Predictions of a model fitted to DFT for known or invented materials (not calculations):

ML-r2SCAN+rVV10 run on rhombohedral MgAl4As4Se (space group R3m) finished: mean lattice thermal conductivity with one isotope of each element at 300 K by the Boltzmann equation in r2SCAN = 35 W/(m K)
ML-DFT (r2SCAN) run on triclinic Gd12V11O36 (space group P-1) finished: mean lattice thermal conductivity with one isotope of each element at 300 K by the Boltzmann equation in r2SCAN = 4.4 W/(m K)
ML-r2SCAN+rVV10 run on monoclinic C11H15BINO4 (space group P2_1), absolute temperature 300 K finished: isotopically pure lattice thermal conductivity = 1.16 W/(m K)
ML-r2SCAN+U run on Ba2YCo2F11 (space group P32), at 300 K finished: isotopically pure lattice thermal conductivity = 0.96 W/(m K)
ML-DFT (r2SCAN) run on tetragonal gadolinium arsenate (GdAsO4) (space group I4_1/amd), absolute temperature 300 K finished: isotopically pure lattice thermal conductivity = 10.7 W/(m K)
ML-r2SCAN+rVV10 run on monoclinic K3SiSe3 (space group C2/m), absolute temperature 300 K finished: isotopically pure lattice thermal conductivity = 0.74 W/(m K)
ML-r2SCAN+rVV10 run on monoclinic MnTl2P2Se3S3 (space group P2_1/c), absolute temperature 300 K finished: isotopically pure lattice thermal conductivity = 0.36 W/(m K)
ML-DFT (r2SCAN) run on cubic TiMnPtAl (space group F-43m), absolute temperature 300 K finished: isotopically pure lattice thermal conductivity = 20.9 W/(m K)